Values estimated by a neural network for possibly hypothetical materials (not simulated directly).

Within an ML model of the study of a defect (r2SCAN+rVV10, against HSE06's band edges), a missing Ag atom in SrAg2O2 (C2/c, #15) (remark: further charges may be stable) is found to have a formation energy of the defect with the Fermi level at mid-gap, under growth conditions that favour it of 0.81 eV. Te replacing Se in aluminum selenide (C2/m, #12) (in the growth that favours it most) was studied in ML-r2SCAN+rVV10 with HSE06 band edges (remark: further charges may be stable), where its defect formation enthalpy with the Fermi energy at midgap equals 0.10 eV. Within ML-r2SCAN with HSE06 band edges, F on O's site in LiNbO2 (R3m) (in the growth that favours it most) (remark: further charges may be stable) is found to have a defect formation enthalpy with the Fermi energy at midgap of 2.23 eV. Within ML-r2SCAN with HSE06 band edges, Al replacing Mg in ordered Mg0.25Zn0.75S (P-43m, #215) (in the growth that favours it most) (remark: further charges may be stable) is found to have a defect formation enthalpy with the Fermi energy at midgap of -0.59 eV. Within an ML model of the study of a defect (r2SCAN, against HSE06's band edges), interstitial H in Cs2MgCl4 (I4/mmm) (remark: further charges may be stable) is found to have a formation energy of the defect with the Fermi level at mid-gap, under growth conditions that favour it of 2.12 eV. Within an ML model of the study of a defect (r2SCAN, against HSE06's band edges), Al replacing Mg in Co3V2MgSb3 (Imm2, #44) (remark: further charges may be stable) is found to have a formation energy of the defect with the Fermi level at mid-gap, under growth conditions that favour it of -0.03 eV. Within an ML model of the study of a defect (r2SCAN, against HSE06's band edges, with one trapped carrier's self-interaction removed), Mg on Na's site in NaLi15O8 (R3m) (remark: further charges may be stable) is found to have a formation energy of the defect with the Fermi level at mid-gap, under growth conditions that favour it of 0.14 eV. A H interstitial in lithium cyanamide (I4/mmm, #139) (in the growth that favours it most) was studied in ML-r2SCAN with HSE06 band edges (remark: further charges may be stable), where its defect formation enthalpy with the Fermi energy at midgap equals 2.36 eV.